YIn in Pm-3m was studied in ML-r2SCAN+rVV10, where its shear modulus equals 22.8 GPa.